Machine-learning estimates, not calculations

| Formula | Theory | Remark | Work of separation [J/m²] |
|---|---|---|---|
| Ti₃O(0001) (P-31c)/MoP(10-11) (P-6m2) interface | estimated r2SCAN+rVV10 | - | 4.8 |
| HoTl(100) (Pm-3m)/AlP(110) (F-43m) interface | estimated r2SCAN+rVV10 | this method failed a lab check: work of separation | 2.07 |
| Nb₃Si₂(100) (P4/mbm)/TiTc(100) (Pm-3m) interface | estimated r2SCAN+rVV10 | - | 5.56 |
| La(110) (Fm-3m)/TiSi₂(021) (Cmcm) interface | estimated r2SCAN+rVV10 | - | 2.84 |
| As₂Se₃(010) (P2₁/c)/KSmS₂(10-14) (R-3m) interface | estimated r2SCAN+rVV10 | - | 0.32 |
| CuAl₂(110) (I4/mcm)/NbP(001) (I4₁md) interface | estimated r2SCAN+rVV10 | - | 3.73 |
| Pm-3m FeCo(110) on Fdd2 Ba3P4(010) | estimated r2SCAN+rVV10 | this method failed a lab check: work of separation | 1.54 |
| Mg₂GeO₄(110) (Fd-3m)/BaSnO₃(110) (Pm-3m) interface | estimated r2SCAN+rVV10 | - | 3.29 |